Calculated results with some random noise added

Q: What does approximate HSE06 give for Si in place of one Sc atom paired with a missing O atom in cubic Sc2O3 [Ia-3]?
A: The charge transition level (+2/+1) below the conduction band minimum is 1.67 eV.

Q: What does approximate HSE06 give for the Ta_Zr-O_i complex in monoclinic ZrO2?
A: The reaction energy gain for Ta_Zr(+1) + O_i(+1) → Ta_Zr–O_i(+2) is 0.11 eV.

Task: estimate the approximate HSE06 result for a nearest-neighbor pair of sulfur substituting for oxygen and iron at a gallium site in β-Ga2O3 [C2/m] (remark: Fe_Ga–S_O(+6) may not be converged; the host may rearrange around Fe_Ga–S_O(+6); S_O(+4) may not be converged; the host may rearrange around S_O(+4)).
Answer: binding energy (attraction positive) for Fe_Ga(+1) + S_O(+4) + h⁺ → Fe_Ga–S_O(+6) 0.36 eV

Q: What does approximate HSE06 give for a single P atom replacing N and the N vacancy on neighbouring sites in wurtzite GaN?
A: The energy lowering upon pairing, P_N(0) + v_N(+1) → P_N–v_N(+1) is 0.26 eV.

Task: estimate the approximate HSE06 result for an O atom at an interstitial site beside interstitial H in m-HfO2.
Answer: +2/+1 transition level relative to the CBM (downward) 4.83 eV

Task: estimate the approximate HSE06 result for B at a Si site paired with Sn on the Si site in diamond cubic Si.
Answer: binding energy with pair and constituents neutral 0.63 eV

Q: What does approximate HSE06 give for a complex of an O atom occupying a C site and a H atom at an interstitial site in 4H-SiC?
A: The +3/+1 thermodynamic level below the CBM is 2.99 eV.

Q: What does approximate HSE06 give for Al substituting for Zr paired with Y at a Zr site in HfZrO4 [Pc] (an ordered alloy) (remark: the host may rearrange around Al_Zr–Y_Zr(+1))?
A: The +1/0 level, VBM-referenced is 0.48 eV.

Q: What does approximate HSE06 give for Si on La's site next to interstitial O in hexagonal La2O3 (remark: the host may rearrange around O_i(+2))?
A: The Fermi-level-dependent binding energy at the host's own trapped hole's level is -0.25 eV.